Values estimated by a neural network for real and hypothetical materials (not calculations)

| Crystal | Space group | Case | Method | Result |
|---|---|---|---|---|
| LiInGa2Ge3 | P21212 | (001) surface | ML-DFT (PBEsol) | E_vac − EF 4.04 eV |
| orthorhombic Ag₂GeS₃(110) covered by trigonal MgBr₂(0001) | - | - | ML-r²SCAN+rVV10 with HSE06 band edges | valence-band offset (MgBr₂ minus Ag₂GeS₃) -1.80 eV |
| (100) Ca₂(BO₃)F surface | Pnma | from the bulk band edges | ML-hybrid DFT (HSE06) | VBM depth below vacuum 6.17 eV |
| Sn₈Ge₄Pd₉ | C2/m | - | ML-PBEsol + SOC | electron-phonon resistivity at 300 K 32.2 μΩ-cm |